compound, space group, system, method, remark, result
Ba7Mg22ZrZn6, "Cm, #8", -, ML-r2SCAN, -, bulk modulus K 28.8 GPa
Ba3CaSe4, "Cmmm, #65", -, ML-HSE06, -, estimated E_g 2.72 eV
BiB2O4I, "P32, #145", point defect O_I, ML-r2SCAN with HSE06 band edges, further charges may be stable, acceptor ionization energy (0/-1) 1.18 eV
(100)-oriented Pd16Te7 surface, "I-43m, #217", -, ML-RPBE, -, *OOH adsorption energy ΔE from RPBE 4.13 eV
Co2FeGa(110) [Fm-3m] on top of AlInAs2(112) [P-4m2] [zincblende (110)], -, -, ML-r2SCAN+rVV10 with HSE06 band edges, this method failed a lab check, n-type barrier height 0.29 eV
"W(100) [Im-3m] on top of MgGeO3(11-1) [C2/c], coincidence cell 3", -, -, ML-r2SCAN+rVV10 with HSE06 band edges, this method failed a lab check, n-type barrier height 0.56 eV
Ga2O3(100) [C2/m] covered by PdSi(011) [Pnma], -, -, ML-r2SCAN+rVV10, this method failed a lab check, work of separation W_sep 0.99 J/m2
CoSi(110) [P213] on top of TiO2(100) [P42/mnm], -, -, ML-r2SCAN+rVV10 with HSE06 band edges, this method failed a lab check, n-type barrier height 0.46 eV
amorphous Sr17.4Y14.8Sc11.3O56.5, -, -, ML-r2SCAN, a learned potential made the glass, formation energy per atom (ΔE_f) -3.26 eV per atom
Al2O3-TiO2-HfO2 glass (molar ratio 39.9:30.8:29.4), -, -, ML-r2SCAN+rVV10, a learned potential made the glass, density ρ 5.00 g cm⁻³
amorphous Al24.2Ti11.3Y2.3O62.3, -, -, ML-r2SCAN with HSE06's shift, a learned potential made the glass; this method failed a lab check, estimated Tauc band gap 4.36 eV
MoTe2(0001) [P63/mmc] on top of Te2SO7(010) [Pmn21], -, -, ML-r2SCAN+rVV10 with HSE06 band edges, -, valence band lineup (MoTe2 measured from Te2SO7) 4.10 eV
Gd12Ho4Ga6Fe2S9O27, P1, -, ML-HSE06, 4f levels left out, estimated E_g 2.54 eV
Ta2VN5, "Pnma, #62", -, ML-r2SCAN, -, "κ_L (avg., isotopically pure, 300 K, r2SCAN-BTE) 8.8 W m⁻¹ K⁻¹"
amorphous Al26Zr11.7O62.3, -, -, ML-r2SCAN+rVV10, a learned potential made the glass, Young modulus 150 GPa
"amorphous scandium-silicon-nitrogen (60 at.% Sc, 11 at.% Si and 29 at.% N, ρ = 2.820 g/cm³)", -, -, ML-r2SCAN+rVV10, a learned potential made the glass, formation energy per atom (E_form) -1.10 eV per atom
BaSnO3(100) [Pm-3m] covered by TiTe2(0001) [P-3m1], -, -, ML-r2SCAN+rVV10, this method failed a lab check, work of separation W_sep 0.48 J/m2
amorphous Hf15.2Si11.2Al9.8O56.1N7.7, -, -, ML-r2SCAN with HSE06's shift, a learned potential made the glass; this method failed a lab check, estimated Tauc band gap 4.87 eV
(301)-oriented Ca5Pt2ICl surface, "I4/mcm, #140", -, ML-r2SCAN, -, γ_surf 0.50 J/m2
Hg0.0625Mg0.9375S0.875Se0.125/Si0.21875Ge0.78125 on Si(001), -, -, ML-HSE06+SOC, this method failed a lab check, conduction band lineup (Si0.21875Ge0.78125 measured from Hg0.0625Mg0.9375S0.875Se0.125) -0.01 eV
Li5GaS4, P21/m, -, ML-r2SCANh, -, estimated E_g 4.06 eV
amorphous SiO2/HfO2 gate stack with 50% Pb–50% Ta oxide dipole layer, -, -, ML-r2SCAN, a learned potential made the glass; this method failed a lab check; the HfO2 is largely crystalline, V_t shift -0.520 V
Hf(10-10) [P63/mmc] on top of BaSb2O6(10-11) [P-31m], -, -, ML-r2SCAN+rVV10 with HSE06 band edges, this method failed a lab check, n-type barrier height 0.32 eV
KBa2Zr(PO4)3, "P63, #173", -, ML-r2SCAN, -, enthalpy of formation -3.03 eV per atom